None of the values below was calculated or measured; each is a machine-learned estimate of what the named method would yield. Some random noise has been added.

Modelling the interface between iridium(001) and sodium fluoride (001) containing 1.1e15 atoms/cm² of Si (remark: this method failed a lab check: a work of adhesion's change between two substrates) with surrogate r²SCAN+rVV10, one finds that the work of separation after relaxation is 0.7 J m-2.
Surrogate r2SCAN meta-GGA predicts the interfacial work of separation (both surfaces relaxed, impurity retained by the one that binds it more strongly) for the tungsten(110)/calcium fluoride (111) junction incorporating 0.45 ML of O (remark: not checked against measurements) to be 0.3 J m-2.
Next is cobalt(0001) in contact with magnesium tungstate (010) across an interface containing H at 1/3 monolayer coverage (remark: this method failed a lab check: a work of adhesion's change between two substrates), where surrogate r²SCAN+rVV10 puts the separation energy per unit area (after relaxation, impurity kept on the side that minimizes the energy) at 0.6 J m-2.
The surrogate r²SCAN+rVV10 prediction for the relaxed work of adhesion of a layer of platinum(111) on a substrate of tetragonal zirconia-type zirconia(001) with 10.3 atoms/nm² of F sandwiched between them (remark: this method failed a lab check: a work of adhesion's change between two substrates) is about 1.8 J m-2.
If you need the work of separation after relaxation for magnesium(0001)/W-terminated tungsten carbide (0001) with a sheet density of 6.1e14 F atoms per cm² between film and substrate (remark: this method has passed no lab check, and failed one on pairs that react), surrogate r²SCAN+rVV10 gives about 2.3 J m-2.
Using surrogate r2SCAN meta-GGA, we find that the relaxed adhesion energy (work per area to split the interface, minimized over which surface keeps the impurity) for a film of ruthenium(0001) on baddeleyite-type hafnium oxide (111) with 8.2e14 C atoms per square centimetre at the interface (remark: not checked against measurements) is 1.0 J m-2.
